{"compound": "Cu3BeTe4", "space_group": "I-42m", "system": "(001) surface", "method": "ML-r²SCAN", "surface formation energy [J m-2]": 0.4}
{"compound": "Cu3Sn(100) covered by Ti2AlC(0001)", "method": "ML-r²SCAN+rVV10", "remark": "this method failed a lab check", "work of separation W_sep [J m-2]": 3.9}